Approximate values: calculated results with some random noise added.

Within approximate r2SCAN+rVV10 with HSE06 band edges, the valence band offset E$_v$(bottom layer) − E$_v$(top layer) for the 2D heterostructure PtS$_2$/PtSSe (remark: this method failed a lab check: barrier for holes) comes to about 0.82 eV.
Within the approximate r2SCAN+rVV10 with HSE06 band edges approximation, the valence band offset E$_v$(bottom layer) − E$_v$(top layer) for the 2D heterostructure YOI/In2Se3-tet (remark: this method failed a lab check: barrier for holes) takes the value 1.68 eV.
Using approximate PBE0, we find that the pair binding energy (Ge$_\text{Zr}^{×}$ + Si$_\text{Zr}^{×}$ ⇌ (Ge$_\text{Zr}$-Si$_\text{Zr}$)$^{×}$, energy cost of separating the pair) for Si incorporated on the Zr sublattice next to Ge incorporated on the Zr sublattice (Si$_\text{Zr}$–Ge$_\text{Zr}$) in baddeleyite (zirconia) is about 0.08 eV.
This section concerns diffusion of Ti-site Mg via Ti vacancies in anatase titanium dioxide (I4$_1$/amd, charge state -6) (remark: The guest and the vacancy have formal charges of one sign, so they may repel, and be kept together only by the definition), whose maximum saddle-point energy of jumps in which the solute moves in approximate HSE06 is 1.95 eV.
For reference, the approximate HSE06 (6+/5+) thermodynamic transition level above the valence band edge for Ti incorporated on the Ga sublattice next to C incorporated on the O sublattice (Ti$_\text{Ga}$–C$_\text{O}$) in β-gallium oxide (remark: C_O–Ti_Ga(+6) has rearranged away from the named sites; C_O–Ti_Ga(+6) may not be converged; the host may rearrange around C_O–Ti_Ga(+5); C_O–Ti_Ga(+5) may not be converged; the host may rearrange around C_O–Ti_Ga(+6)) is 0.67 eV.
Approximate HSE06 | Ti$_\text{i}$ migration in wurtzite beryllium oxide (P6$_3$mc, charge state +2, unpaired electrons: 2) | 2D migration barrier in the (0 0 1) plane | about 1.83 eV
The approximate r2SCAN (VASP, unrelaxed) result for the segregation energy relative to the bulk of Ga substituting for Si in plane 2 (site 3, 4 Si neighbors) at the a-Ti$_{0.33}$Si$_{0.67}$/Si interface, sample 1 is -0.77 eV.
The value we adopt for the approximate HSE06 migration energy along [0 0 1] of Ni migration by the interstitial mechanism in HfO2 (Pca21, polar orthorhombic, charge 0) is 0.84 eV.
Entry for Cr$_\text{i}$ migration in gallium antimonide (charge state +1, unpaired electrons: 5): approximate r2SCAN E$_m$ (3D) = 0.9 eV.
Modelling Mn migration by the interstitial mechanism in SiC (P63mc, 4H, charge +1) (remark: The lowest form's or the saddle's largest moves, in the smaller cell and then in HSE06, add up to over 0.8 Å, so HSE06's value is less sure; At the highest saddle the closed shell isn't the lowest electronic state; If the spin changes on the way, to 2 unpaired electrons, the barrier in r2SCAN in the smaller cell could be as low as 3.01 eV; If the spin changes on the way, to 4 unpaired electrons, the barrier in r2SCAN could be as low as 2.41 eV; If the spin changes on the way, to 4 unpaired electrons, the barrier in HSE06 could be as low as 2.28 eV) with approximate r2SCAN, one finds that the upper bound for the barrier height of long-range 3-D migration is 4.2 eV.
In the case of interstitial O next to Sn incorporated on the Ge sublattice (O$_\text{i}$–Sn$_\text{Ge}$) in zinc blende SiGe (atomically ordered alloy) (remark: Sn_Ge–O_i(0) can rearrange into a lower defect; Sn_Ge(0) can rearrange into a lower defect), the pair binding energy (neutral pair from neutral constituents, energy cost of separating the pair) from approximate HSE06 is about -0.3 eV.
Here the (-/2-) thermodynamic transition level above the valence band edge for a silicon–carbon divacancy (V$_\text{Si}$–V$_\text{C}$) in 4H-silicon carbide (P6$_3$mc) is given by approximate r2SCAN as 1.3 eV.
With the approximate r2SCAN functional, the migration energy along [0 1 0] for S$_\text{i}$ migration in orthorhombic yttrium fluoride (Pnma, charge state +2) works out to about 1.17 eV.
For a-Ti$_{0.50}$Si$_{0.50}$/Si (wide contact sample 7, dopant: As_Si, plane 4, site 1, NN: 4 Si), the segregation energy relative to the bulk at the approximate r2SCAN (VASP, relaxed) level of theory is about -0.53 eV.
Property: valence band offset E$_v$(film) − E$_v$(substrate); system: trigonal HfSe$_2$(0001) on top of tetragonal Sr$_3$Ti$_2$O$_7$(001); approximate r2SCAN+rVV10 with HSE06 band edges value: about 0.10 eV.
